Machine-learning estimates, not calculations

At the estimated r²SCAN+rVV10 level, TiAl3(112) with a CoAl(110) overlayer shows a separation work of 3.5 J m-2.
According to estimated r²SCAN+rVV10, R-3m GaGeTe(0001) on Cmcm TlI(010) has a separation work of 0.3 J m-2.